Rough figures, taken from calculations and perturbed at random.

The p-type Schottky barrier that approximate r2SCAN with HSE06 band edges assigns to the VRh/N-terminated diamond(110) contact (remark: this method failed its lab check) is 2.71 eV.
System: the V_As–C_As complex in cubic AsB (#216) (remark: C_As–v_As(0) can rearrange into a lower defect; v_As(0) can rearrange into a lower defect); functional: approximate HSE; association energy (> 0 is attractive) for neutral defects: about 1.44 eV.
Approximate HSE trap level Et − Ev (2−/3−) for the Hf_Al–F_O complex in sapphire (Al2O3) (remark: some electrons of F_O–Hf_Al(-3) may be the host's own): 7.66 eV.
For manganese sitting on aluminum or gallium sites where the Al0.25Ga0.75As layer meets the underlying GaAs(001) (impurity sheet density 1.56×10¹⁴ cm⁻²), we find the approximate HSE energy relative to the main interface site (Ga site, third atomic layer of GaAs) to be about 0.0 eV.
What does approximate r²SCAN give for the lowest energy found relative to the nearest-neighbour configuration for defects 4.7 Å apart in charge state +1 of B on Ga's site next to Se on As's site in zinc-blende GaAs (F-43m)? about 0.0 eV.
The short answer is that the approximate HSE migration energy (Em) for three-dimensional transport for diffusion of interstitial Pd in bixbyite In2O3 (#206, +2 charge state, unpaired electrons: 2) (remark: The lowest form's or the saddle's largest moves, in the smaller cell and then in HSE06, add up to over 0.8 Å, so HSE06's value is less sure; If the spin changes on the way, to 0 unpaired electrons, the barrier in r2SCAN could be as low as 1.35 eV; If the spin changes on the way, to 0 unpaired electrons, the barrier in HSE06 could be as low as 1.25 eV) is 1.9 eV.
Method: approximate r²SCAN; property: unrelaxed Wad; structure: crystalline NbW in contact with a-Al2O3, with 7 interfacial O atoms per nm² (remark: a learned potential made the glass); value: about 1.26 J/m^2.
Entry for a vertical BN/Ca(OH)2 heterostructure of monolayers: approximate r2SCAN+rVV10 with HSE06 band edges CBO (BN relative to Ca(OH)2) = -0.21 eV.
[approximate HSE06+SOC] The VBO (Cd0.0625Mg0.9375Te relative to Cd0.1875Mg0.8125Se0.1875Te0.8125) for the interface of CdMgTe (Cd fraction 0.0625) with Cd0.1875Mg0.8125Se0.1875Te0.8125, coherently strained to (001)-oriented Cd0.0625Mg0.9375Te is -0.18 eV.
We consider diffusion of interstitial P in ordered ferroelectric Hf0.5Zr0.5O2 (#7, +5 charge state) (remark: r2SCAN's barrier changed by -0.33 eV from the smaller supercell to the larger, so it may not be converged in the cell's size), for which the approximate r²SCAN activation barrier for migration along the (0 1 0) plane (upper bound) is about 1.76 eV.
Approximate HSE06+SOC (Ansatz) n-SBH change for B substituting for Si in plane 2 (site 2, 4 Si neighbors) at the a-Ti0.50Si0.50/Si interface, sample 10: 0.24 eV.
Going by approximate HSE06 (Ansatz, unrelaxed), the segregation energy relative to the bulk for P substituting for Ge in plane 4 (site 3, 1 Ge and 3 Si neighbors) at the a-Ti0.50(Si,Ge)0.50/Si0.5Ge0.5 interface, sample 2 should be about -0.27 eV.
For V_Ta-mediated Mg_Ta diffusion in bcc Ta (#229), we find the approximate r²SCAN highest transition-state energy among solute hops to be 0.6 eV.
This section concerns In for Si in plane 2 (site 1, with 1 Hf and 4 Si as neighbours) at a contact of amorphous Hf0.50Si0.50 on Si, sample 3, whose segregation energy relative to the bulk in approximate r2SCAN (VASP, relaxed, spin orbit: False) is -1.1 eV.
For a system consisting of I solute in Co at 750 K, the approximate r²SCAN segregation free energy at grain boundaries (ΔF_seg) is about -1.4 eV.
For P-doped a-Co0.50Si0.50/Si contact sample 1 (dopant on Si site 2, layer 2, coordination: 1 Co + 4 Si), the approximate r2SCAN (VASP, relaxed) n-SBH change is 0.02 eV.
Density functional theory with approximate r2SCAN+rVV10 with HSE06 band edges puts the CBO (Bi2Te2Se relative to SnSe2) for a vertical Bi2Te2Se/SnSe2 heterostructure of monolayers at about 0.2 eV.
